{"formula": "tetragonal Ba₂FO₃Sc", "sg": "P4/nmm", "xc": "ML-r2SCAN meta-GGA", "pressure derivative of the band gap [meV/GPa]": -2}
{"formula": "LiFeVO4", "sg": "Pnma", "xc": "ML-r²SCAN+U", "pressure derivative of the band gap [meV/GPa]": -26}
{"formula": "monoclinic B₃BaNaSe₆", "sg": "Cc", "xc": "ML-r2SCAN meta-GGA", "pressure derivative of the band gap [meV/GPa]": -82}
{"formula": "monoclinic Ba₂Ca₇N₆", "sg": "C2/m", "xc": "ML-r2SCAN meta-GGA", "pressure derivative of the band gap [meV/GPa]": 24}
{"formula": "orthorhombic B₂BaS₆", "sg": "Cmce", "xc": "ML-r2SCAN meta-GGA", "pressure derivative of the band gap [meV/GPa]": -47}
{"formula": "TbVO4", "sg": "I41/amd", "xc": "ML-r2SCAN meta-GGA", "remark": "4f levels left out", "pressure derivative of the band gap [meV/GPa]": 9}
{"formula": "rhombohedral HfO₆SnSr₂", "sg": "R3", "xc": "ML-r2SCAN meta-GGA", "pressure derivative of the band gap [meV/GPa]": 70}
{"formula": "KNa2Li5Nb4O14", "sg": "P-1", "xc": "ML-r2SCAN meta-GGA", "pressure derivative of the band gap [meV/GPa]": 14}
{"formula": "monoclinic C₁₀H₈CdCl₂Te₂N₂", "sg": "P2₁/c", "xc": "ML-r²SCAN+rVV10", "pressure derivative of the band gap [meV/GPa]": -73}
{"formula": "triclinic BGaSSeTe₂Zn", "sg": "P1", "xc": "ML-r²SCAN+rVV10", "pressure derivative of the band gap [meV/GPa]": -24}
{"formula": "monoclinic F₅LiSn", "sg": "C2/c", "xc": "ML-r2SCAN meta-GGA", "pressure derivative of the band gap [meV/GPa]": 57}
{"formula": "rhombohedral Be₆C₄OSc₂", "sg": "R3̄m", "xc": "ML-r²SCAN+U", "pressure derivative of the band gap [meV/GPa]": -4}
{"formula": "TaIn2GaPb2O12", "sg": "Immm", "xc": "ML-r²SCAN+U", "pressure derivative of the band gap [meV/GPa]": 37}
{"formula": "triclinic FeNbO₈PV₂", "sg": "P1̄", "xc": "ML-r²SCAN+U", "pressure derivative of the band gap [meV/GPa]": -9}
{"formula": "rhombohedral CuF₆RhY₂", "sg": "R3̄", "xc": "ML-r2SCAN meta-GGA", "pressure derivative of the band gap [meV/GPa]": 8}
{"formula": "BaPdIrO6", "sg": "P312", "xc": "ML-r2SCAN meta-GGA", "pressure derivative of the band gap [meV/GPa]": -2}